Properties predicted by machine learning for materials that may not exist (not simulated directly)

AlAs0.625P0.375/AlAs0.3125Sb0.6875 heterostructure (substrate: InP(001)); ML-HSE06 + spin-orbit coupling (remark: this method failed a lab check); valence band offset of AlAs0.625P0.375 with respect to AlAs0.3125Sb0.6875: -0.7 eV
In0.5Ga0.5As0.9375Sb0.0625/In0.625Al0.25Ga0.125As heterostructure (substrate: In0.25Al0.75Sb(001)); ML-HSE06 + spin-orbit coupling (remark: this method failed a lab check); valence band offset of In0.5Ga0.5As0.9375Sb0.0625 with respect to In0.625Al0.25Ga0.125As: 0.2 eV